Estimates, from a fitted model

compound | ML-estimated band gap [electronvolts]
Cs3Y3Al4Hg5Se17 = 2.27
Cu<sub>1.29</sub>Tl<sub>0.71</sub>ZnHfS<sub>4</sub> = 1.83
GdAsO3 = 3.77
K<sub>2</sub>La<sub>2</sub>Sb<sub>2</sub>Te<sub>9</sub> = 0.72
Cr<sub>0.8</sub>Co<sub>0.2</sub>PO<sub>4</sub> = 3.22
Rb3Tm2Mn4Br13 = 3.43
Zn0.98Cr0.02O = 3.29
AgBiCl<sub>2.61</sub>Cs<sub>2</sub>I<sub>3.39</sub> = 2.18
LaZn<sub>2</sub>H<sub>7</sub>Pd = 1.77
Lu<sub>2</sub>SiN<sub>2</sub>O<sub>2</sub> = 4.38
zinc cadmium telluride Zn<sub>0.06</sub>Cd<sub>0.94</sub>Te = 1.54
RbCeS<sub>0.08</sub>Se<sub>1.92</sub> = 2.28
Ba<sub>3</sub>Sc<sub>2</sub>Cu<sub>2</sub>S<sub>2</sub>O<sub>5</sub> = 3.00
Li<sub>2</sub>OTeSe<sub>2</sub> = 1.75
orthorhombic Cu<sub>2</sub>CdGeS<sub>2.46</sub>Se<sub>1.54</sub> [Pmn2<sub>1</sub>] = 1.74
Ba<sub>2</sub>ZnCd<sub>12</sub>Te<sub>12</sub>S<sub>3</sub> = 1.61
Ir6In32Se21 = 0.92
K<sub>3</sub>B<sub>5.4</sub>Al<sub>0.6</sub>ClO<sub>10</sub> = 6.73
Ni(LaSe2)2 [I-42d] = 0.94
neodymium sulfide Nd<sub>2</sub>S<sub>5</sub> = 2.10
Ba<sub>3</sub>La<sub>2</sub>As<sub>1.6</sub>P<sub>2.4</sub>S<sub>16</sub> = 3.05
KAlC3O8 = 6.93
potassium thulium sulfide K<sub>9</sub>Tm<sub>13</sub>S<sub>24</sub> = 3.73
ZrH<sub>4</sub>C<sub>2</sub>Br<sub>2</sub> = 3.03
RbTe2Sc = 1.70
Gd₄AsGaS₉ = 2.42
Rb2MnGe2S6 = 2.53
Ca<sub>0.08</sub>Ba<sub>0.92</sub>Ag<sub>2</sub>SnSe<sub>4</sub> = 1.38
Cu<sub>0.423</sub>Li<sub>0.027</sub>Ag<sub>0.5</sub>InTe<sub>2</sub> = 0.92
gallium copper sulfide Ga<sub>1.1</sub>Cu<sub>0.9</sub>S<sub>2.65</sub> = 1.60
CaZnGeSe4 = 2.28
Er<sub>0.75</sub>As<sub>0.25</sub>S = 1.47